ML estimates for known or invented materials

With ML-r2SCAN+rVV10 with HSE06 band edges, we obtain for Sb2Te(0001) (P-3m1)/MgGeAs2(001) (I-42d) (remark: this method failed a lab check) an n-type SBH of 0.92 eV. With ML-r2SCAN+rVV10 with HSE06 band edges, we obtain for Ta2C(0001) (P-3m1)/FeSe2(010) (Pnnm), lattice match 3 (remark: this method failed a lab check) an n-type SBH of 1.18 eV. With ML-r2SCAN+rVV10 with HSE06 band edges, we obtain for Nb(111) (Im-3m)/CdO(100) (Fm-3m), lattice match 2 (remark: this method failed a lab check) an n-type SBH of -1.06 eV. With ML-r2SCAN+rVV10 with HSE06 band edges, we obtain for Mo5Si3(100) (I4/mcm)/MgGeP2(110) (I-42d) (remark: this method failed a lab check) an n-type SBH of 0.95 eV. With ML-r2SCAN+rVV10 with HSE06 band edges, we obtain for P-3m1 Ta2C(01-11) on R-3m BaCN2(11-20) (remark: this method failed a lab check) an n-type SBH of 1.21 eV. With ML-r2SCAN+rVV10 with HSE06 band edges, we obtain for V3Si(100) (Pm-3n)/Na2Te(111) (Fm-3m) (remark: this method failed a lab check) an n-type SBH of 0.35 eV. Calculations on NbIr3(100) (Pm-3m)/CaNb2O4(010) (Pbcm) with ML-r2SCAN+rVV10 with HSE06 band edges (remark: this method failed a lab check) yield an n-type SBH of 2.05 eV. With ML-r2SCAN+rVV10 with HSE06 band edges, we obtain for Fm-3m Au(111) on R-3m Ca2PI(0001) (remark: this method failed a lab check) an n-type SBH of 1.31 eV. Calculations on Ti5Al2C3(0001) (R-3m)/Ca2Sn(100) (Pnma) with ML-r2SCAN+rVV10 with HSE06 band edges (remark: this method failed a lab check) yield an n-type SBH of 0.00 eV. With ML-r2SCAN+rVV10 with HSE06 band edges, we obtain for P63/mmc Cd(0001) on F-43m CdS(110), fit 2 (remark: this method failed a lab check) an n-type SBH of 0.31 eV. With ML-r2SCAN+rVV10 with HSE06 band edges, we obtain for NbAu2(10-10) (P6/mmm)/Mg2Ge(111) (Fm-3m) (remark: this method failed a lab check) an n-type SBH of 0.00 eV. Calculations on Mo5Si3(110) (I4/mcm)/CdCl2(0001) (R-3m) with ML-r2SCAN+rVV10 with HSE06 band edges (remark: this method failed a lab check) yield an n-type SBH of 0.39 eV. With ML-r2SCAN+rVV10 with HSE06 band edges, we obtain for Sn(100) (I4_1/amd)/SrO(100) (Fm-3m) (remark: this method failed a lab check) an n-type SBH of 1.96 eV. Calculations on FePt(001) (P4/mmm)/TiS3(001) (P2_1/m) with ML-r2SCAN+rVV10 with HSE06 band edges (remark: this method failed a lab check) yield an n-type SBH of 0.14 eV. With ML-r2SCAN+rVV10 with HSE06 band edges, we obtain for HfTe3(001) (P2_1/m)/SiC(110) (F-43m) (remark: this method failed a lab check) an n-type SBH of 0.76 eV. Calculations on CuS(0001) (P6_3/mmc)/TiO2(100) (P4_2/mnm) with ML-r2SCAN+rVV10 with HSE06 band edges (remark: this method failed a lab check) yield an n-type SBH of 0.38 eV.